Values estimated by a neural network (not calculations).

compound, space group, theory, result
Nb5Ti3(11-20) surface, "R3m, #160", an ML model of the study of adsorption in HSE06 (starting from r2SCAN's structures), ΔE_ads(CO) at the HSE06 level -3.11 eV
Sr2BeZn3P4(0001) surface, "P-3m1, #164", ML-r2SCAN, r2SCAN-calculated carbon adsorption energy ΔE_C 4.31 eV
Hf3Ni4Mg(110) surface, "Im-3m, #229", an ML model of the study of adsorption in HSE06+D4 (starting from r2SCAN's structures), CO adsorption energy (HSE06+D4) -2.51 eV
InSnTe2(10-14) surface, "R-3m, #166", ML-RPBE, adsorption energy of atomic oxygen at the GGA-RPBE level 1.28 eV
Pd3Ni13(131) surface, "Amm2, #38", ML-RPBE, E_ads of OH (RPBE) -0.04 eV
Nb2ZrGe2(311) surface, "Cmmm, #65", an ML model of the study of adsorption in HSE06 (starting from r2SCAN's structures), HSE06 ΔE_ads(O) -2.59 eV
TlInSb2(110) surface, "I-42d, #122", an ML model of the study of adsorption in HSE06+D4 (starting from r2SCAN's structures), HSE06+D4 adsorption energy of hydrogen 0.42 eV
YTeGe(010) surface, "Cmcm, #63", ML-RPBE, adsorption energy of atomic nitrogen at the GGA-RPBE level 0.86 eV